Estimated by a model fitted to DFT

| crystal | symmetry | case | method | remark | result |
|---|---|---|---|---|---|
| wurtzite GaN | - | vacancy of N next to interstitial C | ML-HSE06 | shallow levels aren't counted | E(+1/0) − E_VBM 2.32 eV |
| diamond | - | complex of F replacing a C atom and an extra, interstitial H atom | estimated HSE06 | shallow levels aren't counted | ε(+2/+1) − E_V 0.69 eV |
| bixbyite In2O3 | Ia-3 | Ca on In's site next to Zn on In's site | ML-HSE06 | shallow levels aren't counted | ε(+1/0) above the valence band maximum 0.61 eV |
| alpha-quartz SiO2 | - | complex of substitutional Na on the Si site and Zn at a site normally held by Si at nearest-neighbour separation | ML-HSE06 | shallow levels aren't counted | thermodynamic -4/-5 level above the valence band 5.18 eV |
| quartz-type GeO2 | - | I_O-S_O complex | surrogate HSE06 | shallow levels aren't counted | position of the +1/0 level above the VBM 4.77 eV |
| InGaZnO4 | P2/m | vacancy of Zn next to interstitial O, an ordered alloy | ML-predicted HSE06 | shallow levels aren't counted | thermodynamic charge transition level (+1/0) from the valence band 0.88 eV |
| θ-Al2O3 | - | complex of As replacing an O atom and a W_Al substitution | ML-estimated HSE06 | shallow levels aren't counted | ε(-1/-2) above the valence band maximum 6.34 eV |
| sinoite (Si2N2O) | - | single Cu interstitial with Y at a site normally held by Si as its nearest neighbour | estimated HSE06 | shallow levels aren't counted | 0/-2 charge-state transition energy above the VBM 5.38 eV |